Estimates from a network trained on simulations for materials that may not exist (not calculations).

We ran ML-DFT (PBEsol) on orthorhombic PdAuRe2N4 [Pmm2, #25] and found that its formation energy per atom is -0.1 eV/atom.
We ran ML-hybrid DFT (HSE06) on a (21-30) slab of hexagonal NaMgSnPS [P63mc, #186] (from the bulk band edges) and found that its ionisation energy is 4.3 eV.
We ran ML-r²SCAN+D4 on orthorhombic FeCo2B3 [Pnma, #62] and found that its predicted band gap is 0.0 eV.
We ran ML-r²SCAN+rVV10 on C12H11IN2S [Cc] and found that its formation energy per atom is 0.0 eV/atom.